Surrogate-model predictions for real and hypothetical materials (not simulated directly)

an ML model of the study of adsorption in HSE06+D4 (starting from r²SCAN's structures) predicts that a (0 1 1)-oriented surface of orthorhombic O4SiZr [Pmma] has a HSE06-D4 Ead of F of 1.7 eV.
ML-RPBE gives a (11-22)-oriented surface of hexagonal AlPd2Sb [P-6m2] a ΔE_H (RPBE) of 0.0 eV.
ML-RPBE gives a (1 1 0)-oriented surface of tetragonal Nb5Se4 [I4/m] an adsorption energy of OH calculated with the RPBE functional of -0.6 eV.
ML-DFT (r2SCAN) predicts that a (1 0 0)-oriented surface of triclinic Al4Ni15Zn [P-1] has a *OOH adsorption energy ΔE from r2SCAN of 2.9 eV.
an ML model of the study of adsorption in HSE06 (starting from r²SCAN+rVV10's structures) predicts that a (0 0 1)-oriented surface of tetragonal Al21Ge13Na3Sr3 [P4/nmm] has an E_ads of CO (HSE06) of -0.2 eV.
an ML model of the study of adsorption in HSE06+D4 (starting from r²SCAN's structures) predicts that a (1 1 4)-oriented surface of tetragonal As3Ni12Zn [P4/mmm] has an OH adsorption energy (HSE06+D4) of -0.5 eV.
ML-RPBE gives a (0 1 0)-oriented surface of monoclinic CrCuMgS3 [Cc] an adsorption energy of OH calculated with the RPBE functional of -0.1 eV.
ML-RPBE gives the (101) surface of V2FeIr [P4/nmm] a ΔE_S (RPBE) of -2.7 eV.
ML-DFT (r2SCAN) gives a (0001)-oriented surface of trigonal LiMg2PSb [P3m1] an E_ads(N) from r2SCAN of 0.6 eV.
ML-RPBE gives the (110) surface of CuCa [P4bm] a ΔE_H (RPBE) of -0.4 eV.
ML-DFT (r2SCAN) gives a (0 0 1)-oriented surface of monoclinic B6HfTi2 [C2/m] a *CO adsorption energy ΔE from r2SCAN of -2.8 eV.
ML-DFT (r2SCAN) gives the (110) surface of Rb2SiSe2S [C2/m] an E_ads(H) from r2SCAN of 1.3 eV.
ML-RPBE predicts that a (1 3 1)-oriented surface of orthorhombic BCoMn [Fmmm] has a ΔE_O (RPBE) of -0.7 eV.
ML-RPBE gives a (0001)-oriented surface of hexagonal In9RuSn2 [P63/mmc] a ΔE_N (RPBE) of 1.1 eV.
ML-RPBE gives a (0 1 0)-oriented surface of orthorhombic B2CoFe [Pmc21] a ΔE_N (RPBE) of -0.2 eV.
ML-RPBE gives a (0 0 1)-oriented surface of triclinic Ag19Ni21 [P1] an adsorption energy of OH calculated with the RPBE functional of 0.7 eV.
ML-RPBE predicts that a (1 1 1)-oriented surface of cubic As7Mn6Ni16 [Fm-3m] has a ΔE_H (RPBE) of -0.6 eV.
ML-RPBE gives the (11-1) surface of Sr2Ca5 [C2/c] a ΔE_O (RPBE) of -2.7 eV.
ML-DFT (r2SCAN) predicts that a (0 0 1)-oriented surface of monoclinic AsCo4Mn2Si [P21/m] has a *HCOO adsorption energy ΔE from r2SCAN of -1.9 eV.
ML-RPBE gives the (110) surface of Ta4FeAs [P4/mcc] an adsorption energy of OOH calculated with the RPBE functional of 2.0 eV.
ML-RPBE gives a (1 1 0)-oriented surface of tetragonal Al2IrOsZn [I4mm] an adsorption energy of CO calculated with the RPBE functional of -2.1 eV.
ML-BEEF-vdW, on RPBE's structures gives a (10-11)-oriented surface of rhombohedral Cu3O8 [R-3] a CH3 adsorption energy (BEEF-vdW) of 0.3 eV.
ML-DFT (r2SCAN) predicts that the (115) surface of Ni15PdAl4 [P4/mmm] has a *NH3 adsorption energy ΔE from r2SCAN of -0.9 eV.
ML-RPBE gives the (100) surface of ZnV2O4 [Fd-3m] a ΔE_O (RPBE) of -0.7 eV.
ML-RPBE predicts that the (151) surface of Y3Ga2Sn3 [Cmcm] has a ΔE_H (RPBE) of -0.3 eV.
ML-RPBE predicts that the (001) surface of Ag2Ga2TeSe3 [C2] has a ΔE_H (RPBE) of 0.6 eV.
ML-RPBE gives a (1 1 0)-oriented surface of zinc-blende SSr a ΔE_H (RPBE) of 1.4 eV.
ML-BEEF-vdW, on RPBE's structures predicts that a (-1 1 1)-oriented surface of triclinic Ni7RuSi8 [P-1] has an O adsorption energy (BEEF-vdW) of -1.1 eV.
an ML model of the study of adsorption in HSE06 (starting from r²SCAN's structures) predicts that a (0 0 1)-oriented surface of tetragonal Cu6Li3S4Se2 [P-4m2] has a DFT-HSE06 adsorption energy of atomic hydrogen of -0.1 eV.
an ML model of the study of adsorption in HSE06+D4 (starting from r²SCAN+rVV10's structures) gives a (1 0 0)-oriented surface of orthorhombic Au2KRbS2 [Amm2] a HSE06-D4 Ead of S of 0.3 eV.
ML-DFT (r2SCAN) gives the (301) surface of FeIr8 [I4/mmm] a *CO adsorption energy ΔE from r2SCAN of -2.3 eV.
ML-RPBE gives the (001) surface of YScZn6 [P4/mmm] a ΔE_C (RPBE) of 2.1 eV.